Surrogate-model predictions

ML-predicted r²SCAN+rVV10 gives cubic LiH(100) with a cubic TaN(100) overlayer (remark: this method failed a lab check: work of separation) an interfacial work of separation of 1.3 J/m^2.
ML-predicted r²SCAN+rVV10 gives rhombohedral Zr3O(11-23) with a hexagonal V2AlC(0001) overlayer an interfacial work of separation of 4.1 J/m^2.